crystalline Sc on amorphous Al2O3 by ML-r²SCAN (remark: a learned potential made the glass; this method failed a lab check) -> effective work function of the metal on the dielectric 3.35 eV